# Machine-learning estimates for known or invented materials

ML-r2SCAN run on orthorhombic Li₂Mg₅Ta₂S₅O₄ (#71) finished: κL (avg., isotopically pure, 300 K, r2SCAN-BTE) = 6.7 W/m-K
ML-r2SCAN+rVV10 with HSE06 band edges run on Lu6TeO12 (R-3), Lu on Te's site, in the growth that favours it most (remark: further charges may be stable) finished: formation energy (EF = Eg/2) = 2.77 eV